Surrogate-model predictions

formula & method & remark & result \\
\hline
Tm(0001) [P63/mmc] covered by CoGa3(001) [P42/mnm] & surrogate r2SCAN+rVV10 & - & interface separation energy 3.4 J/m2 \\
TaO2(101) [P42/mnm] covered by Ti2O3(01-12) [R-3c] & surrogate r2SCAN+rVV10 & - & interface separation energy 2.9 J/m2 \\
P63/mmc Er(0001) on F-43m AlSb(110) & surrogate r2SCAN+rVV10 & this method failed a lab check: work of separation & interface separation energy 2.1 J/m2 \\
PtS(100) [P42/mmc] covered by Sr2NBr(0001) [R-3m] & surrogate r2SCAN+rVV10 & - & interface separation energy 0.5 J/m2 \\
Cu(111) [Fm-3m] covered by YbPd(111) [Pm-3m] & surrogate r2SCAN+rVV10 & - & interface separation energy 2.8 J/m2 \\
Y(0001) coating on Ti-terminated 312 MAX-structured Ti3SiC2(0001) & surrogate r2SCAN+rVV10 & this method has passed no lab check, and failed one on pairs that react & work of interfacial separation per unit area 3 J/m2 \\
VIr3(111) [Pm-3m] covered by HoS(100) [Fm-3m] & surrogate r2SCAN+rVV10 & - & interface separation energy 2.5 J/m2 \\
TiB(001) [Pnma] covered by NiB(010) [Cmcm] & surrogate r2SCAN+rVV10 & - & interface separation energy 4.5 J/m2 \\
BaSe(100) [Fm-3m] covered by Ti3AlN(100) [Pm-3m] & surrogate r2SCAN+rVV10 & this method failed a lab check: work of separation & interface separation energy 0.8 J/m2 \\
CdTe(110) [F-43m] covered by ZrOS(110) [P213] & surrogate r2SCAN+rVV10 & - & interface separation energy 0.4 J/m2 \\
Ni(111) coating on ruthenium diboride-structured RuB2(210) & surrogate r2SCAN+rVV10 & this method has passed no lab check, and failed one on pairs that react & work of interfacial separation per unit area 4 J/m2 \\
TiPtSn(110) [F-43m] covered by WSi2(001) [I4/mmm] & surrogate r2SCAN+rVV10 & this method failed a lab check: work of separation & interface separation energy 3 J/m2 \\
Ag(100) [Fm-3m] covered by NiSb2(010) [Pnnm] & surrogate r2SCAN+rVV10 & - & interface separation energy 1.4 J/m2 \\
Fd-3m ScNi2(100) on Pm-3m MgAg(110) & surrogate r2SCAN+rVV10 & - & interface separation energy 2.7 J/m2 \\
Rh(001) coating on B-terminated aluminium diboride-structured HfB2(0001) & surrogate r2SCAN+rVV10 & this method has passed no lab check, and failed one on pairs that react & work of interfacial separation per unit area 5.7 J/m2 \\
AlAs(111)B [F-43m] covered by LaH2(111) [Fm-3m] & surrogate r2SCAN+rVV10 & this method failed a lab check: work of separation & interface separation energy 2 J/m2 \\
MnTiO3(01-12) [R-3] covered by LaRu2(110) [Fd-3m] & surrogate r2SCAN+rVV10 & this method failed a lab check: work of separation & interface separation energy 2.1 J/m2 \\
AgAlSe2(103) [I-42d] covered by Pd(110) [Fm-3m] & surrogate r2SCAN+rVV10 & this method failed a lab check: work of separation & interface separation energy 2.5 J/m2 \\
PaOBr3(10-1) [C2/m] covered by LiF(100) [Fm-3m] & surrogate r2SCAN+rVV10 & - & interface separation energy 0.2 J/m2 \\
Zr5Si3(10-10) [P63/mcm] covered by NdPt2(110) [Fd-3m] & surrogate r2SCAN+rVV10 & - & interface separation energy 4.1 J/m2 \\
Cu3Au(111) on NaTaO3(010) (orthorhombic perovskite structure) & surrogate r2SCAN+rVV10 & this method failed a lab check: a work of adhesion's change between two substrates & work of interfacial separation per unit area 0.6 J/m2 \\
Pnma CoB(001) on P63/mmc Os(10-11) & surrogate r2SCAN+rVV10 & - & interface separation energy 5.4 J/m2 \\
Bi2Al4O9(010) [Pbam] covered by Nd2S3(101) [Pnma] & surrogate r2SCAN+rVV10 & - & interface separation energy 0.5 J/m2 \\
Fm-3m Cu(111) on P42/mnm MnF2(110) & surrogate r2SCAN+rVV10 & this method failed a lab check: work of separation & interface separation energy 0.6 J/m2 \\
MgSiN2(010) [Pna21] covered by LaCuO3(10-14) [R-3c] & surrogate r2SCAN+rVV10 & this method failed a lab check: work of separation & interface separation energy 2.2 J/m2 \\
C2/m Ta2Te3(20-1) on Pm-3n Nb3Ge(100) & surrogate r2SCAN+rVV10 & - & interface separation energy 1.7 J/m2 \\
MgSe(100) [Fm-3m] covered by KZnF3(110) [Pm-3m] & surrogate r2SCAN+rVV10 & - & interface separation energy 0.7 J/m2 \\
LaBr3(10-10) [P63/m] covered by Li2Te(111) [Fm-3m] & surrogate r2SCAN+rVV10 & - & interface separation energy 0.3 J/m2 \\
RbTbSe2(11-20) [R-3m] covered by AlNbO4(001) [C2/m] & surrogate r2SCAN+rVV10 & - & interface separation energy 0.6 J/m2 \\
Lu2O3(110) [Ia-3] covered by In(101) [I4/mmm] & surrogate r2SCAN+rVV10 & this method failed a lab check: work of separation & interface separation energy 0.9 J/m2 \\
Fm-3m ThGe(100) on P4/mbm Ta3B2(111) & surrogate r2SCAN+rVV10 & - & interface separation energy 3.2 J/m2 \\
Pt(111) coating on α-MoB-structured WB(112) & surrogate r2SCAN+rVV10 & this method has passed no lab check, and failed one on pairs that react & work of interfacial separation per unit area 4.4 J/m2 \\